Estimates for ideal, clean interfaces

Calculations on a V3B2(110) [P4/mbm]/Nb3S4(10-10) [P63/m] stack with ML-estimated r2SCAN+rVV10 yield a separation work of 3.2 J/m^2.
Calculations on a Ni3Se2(10-11) [R32]/AlP(110) [F-43m] stack with ML-estimated r2SCAN+rVV10 (remark: this method failed a lab check: work of separation) yield a separation work of 0.8 J/m^2.
Calculations on C2/m In2Si2O7(010) on Fm-3m KBr(110) with ML-estimated r2SCAN+rVV10 yield a separation work of 1.1 J/m^2.
With ML-estimated r2SCAN+rVV10, we obtain for a VRh3(100) [Pm-3m]/CoPt(100) [P4/mmm] stack a separation work of 5.3 J/m^2.
Calculations on a Pt2Si3(0001) [P63/mmc]/Pt3Ge2(101) [Pnma] stack with ML-estimated r2SCAN+rVV10 yield a separation work of 2.2 J/m^2.
Calculations on a ZrB2(10-11) [P6/mmm]/SnO2(101) [P42/mnm] stack with ML-estimated r2SCAN+rVV10 (remark: this method failed a lab check: work of separation) yield a separation work of 3.2 J/m^2.
With ML-estimated r2SCAN+rVV10, we obtain for a CaZrO3(100) [Pnma]/Cu3NbS4(110) [P-43m] stack a separation work of 1 J/m^2.
With ML-estimated r2SCAN+rVV10, we obtain for P4/mmm CoPt(001) on Pm-3m HfRu(110) a separation work of 5 J/m^2.
Calculations on a Ti5Si3(10-10) [P63/mcm]/Zn(10-10) [P63/mmc] stack with ML-estimated r2SCAN+rVV10 yield a separation work of 3.3 J/m^2.
Calculations on an YZn(110) [Pm-3m]/Sr2Nb2O7(010) [Cmc21] stack with ML-estimated r2SCAN+rVV10 (remark: this method failed a lab check: work of separation) yield a separation work of 1.7 J/m^2.
With ML-estimated r2SCAN+rVV10, we obtain for an Al2O3(0001) [R-3c]/LaSeF(0001) [P63/mmc] stack a separation work of 1.4 J/m^2.
With ML-estimated r2SCAN+rVV10, we obtain for a Ta(110) [Im-3m]/NaCl(110) [Fm-3m] stack (remark: this method failed a lab check: work of separation) a separation work of 0.6 J/m^2.
With ML-estimated r2SCAN+rVV10, we obtain for Im-3m W(110) on Pnma CaSc2O4(100) (remark: this method failed a lab check: work of separation) a separation work of 0.9 J/m^2.
Calculations on Pnnm RuSb2(110) on Pnma YF3(010) with ML-estimated r2SCAN+rVV10 yield a separation work of 0.3 J/m^2.
With ML-estimated r2SCAN+rVV10, we obtain for a HgI2(001) [P42/nmc]/PtS2(0001) [P-3m1] stack a separation work of 0.2 J/m^2.
Calculations on a LaTe(100) [Fm-3m]/Hf3Ge2(100) [P4/mbm] stack with ML-estimated r2SCAN+rVV10 yield a separation work of 1.5 J/m^2.
Calculations on the interface between Tl(0001) and thortveitite-structured Y2Si2O7(111) with ML-estimated r2SCAN+rVV10 (remark: this method failed a lab check: a work of adhesion's change between two substrates) yield an ideal work of separation (W_sep) of 0.5 J/m^2.
With ML-estimated r2SCAN+rVV10, we obtain for a PdHg(110) [P4/mmm]/CsS(101) [Immm] stack (remark: this method failed a lab check: work of separation) a separation work of 0.5 J/m^2.
Calculations on a TiN(100) [Fm-3m]/K2Se(110) [Fm-3m] stack with ML-estimated r2SCAN+rVV10 (remark: this method failed a lab check: work of separation) yield a separation work of 0.5 J/m^2.
With ML-estimated r2SCAN+rVV10, we obtain for a NiAl(110) [Pm-3m]/Ti5Al2C3(0001) [R-3m] stack a separation work of 4.2 J/m^2.
Calculations on P21/c SrBiO3(10-1) on R-3m CuGaO2(01-12) with ML-estimated r2SCAN+rVV10 yield a separation work of 1.5 J/m^2.
With ML-estimated r2SCAN+rVV10, we obtain for CuAu(101) on B-ended TiB2(0001) (aluminium diboride structure) (remark: this method has passed no lab check, and failed one on pairs that react) an ideal work of separation (W_sep) of 3.3 J/m^2.
With ML-estimated r2SCAN+rVV10, we obtain for Pm-3m VIr3(111) on P6/mmm NbAu2(10-10) a separation work of 5.3 J/m^2.
Calculations on C2/m TaSb2(10-1) on I4122 CdAs2(110) with ML-estimated r2SCAN+rVV10 (remark: this method failed a lab check: work of separation) yield a separation work of 0.9 J/m^2.